None of the values below was calculated or measured; each is a machine-learned estimate of what the named method would yield. Some random noise has been added.

With exchange and correlation described by surrogate r2SCAN meta-GGA, the dopant segregation energy (best interface site relative to the semiconductor interior, negative if the interface is preferred) for Sc on Ge(111) with a substitutional Te atom at the interface (remark: an idealized interface) is -4.0 eV.
Checked the surrogate r2SCAN meta-GGA segregation energy for a single N atom replacing Si at the junction of WGe₂ and Si(001) (remark: an idealized interface) and got -1.9 eV.
Based on surrogate r2SCAN meta-GGA, the interface segregation energy (referenced to the dopant inside the semiconductor, negative if the best interface site attracts it) for an extra Fe atom between lattice sites placed at the Yb₃Ge₅ (AlB2 type with ordered vacancies)-on-Ge(111) interface (remark: an idealized interface) is estimated at -1.5 eV.
Our surrogate r2SCAN meta-GGA estimate of the interface segregation energy (lowest-energy interface site minus semiconductor bulk site) for substitutional In at the interface between VGe₂ and Si(111) (remark: an idealized interface) is about -1.5 eV.
We consider an interstitial Ta atom at the interface between NbPt₂ (relaxed from COD 1523673) and Si(111) (remark: an idealized interface), for which the surrogate r2SCAN meta-GGA interfacial segregation energy (energy at the preferred interface site, taking the semiconductor interior as zero) is -2.6 eV.
Checked the surrogate r2SCAN meta-GGA interfacial dopant segregation energy for the Cr interstitial at the interface between TaSi₂ (CrSi2 type) and Ge(110) (remark: an idealized interface) and got about -3.52 eV.
Evaluating the bulk-to-interface transfer energy (dopant energy at the best interface site minus that in the semiconductor) for Mg on a host lattice site in the interfacial region of Ti₃Pd₅/Si(110) (remark: an idealized interface) with surrogate r2SCAN meta-GGA gives about -2.6 eV.
If surrogate r2SCAN meta-GGA is used for the V₃Si/Si(110) interface with the Ru_i defect (remark: an idealized interface), the resulting interface segregation energy is about -2.3 eV.
For a system consisting of one Cl atom in an interstitial position at the interface that Ge(110) forms with VSi₂ (CrSi2 type) (remark: an idealized interface), the surrogate r2SCAN meta-GGA interfacial segregation energy is -3.0 eV.
Our surrogate r2SCAN meta-GGA estimate of the segregation energy for the Fe_i defect at the junction of a-La₀.₈Si₀.₂O₁.₆ and Si(001) (remark: an idealized interface; a learned potential made the glass) is about -0.5 eV.
With exchange and correlation described by surrogate r2SCAN meta-GGA, the segregation energy (best interface site versus semiconductor bulk, negative values favour pile-up) for interstitial Al where Mo meets SiGe(110) (remark: an idealized interface) is about -2.7 eV.
The surrogate r2SCAN meta-GGA value of the best-site segregation energy for the Cr interstitial at the junction of PtSn₂ and Si(001) (remark: an idealized interface) is -1.7 eV.
Going by surrogate r2SCAN meta-GGA, the dopant segregation energy (best interface site relative to the semiconductor interior, negative if the interface is preferred) for substitutional Zn on the Si site in the interfacial region of Pd/Si(111) (remark: an idealized interface) should be -1.7 eV.
According to surrogate r2SCAN meta-GGA, the best-site segregation energy (interface minus semiconductor interior) for the FeGe/Ge(110) interface with Sn substituting for Ge (remark: an idealized interface) equals about -0.2 eV.
For the Ni interstitial at the plane of contact between W (bcc) and Si(001) (remark: an idealized interface), surrogate r2SCAN meta-GGA gives the interfacial segregation energy (energy at the preferred interface site, taking the semiconductor interior as zero) as -1.53 eV.
This section concerns interstitial Na at the Pd₂Si (Fe2P type)/Ge(111) interface (remark: an idealized interface), whose interfacial segregation energy (energy at the preferred interface site, taking the semiconductor interior as zero) in surrogate r2SCAN meta-GGA is -0.9 eV.
For the Al_Si substitutional defect at the boundary between Si(001) and a film of Sc₂Pt (remark: an idealized interface), the surrogate r2SCAN meta-GGA interface segregation energy is -1.32 eV.
Question: For an interstitial Al atom at the junction of Ag and Ge(110) (remark: an idealized interface), what is the interfacial segregation energy in surrogate r2SCAN meta-GGA? Answer: -2.40 eV.
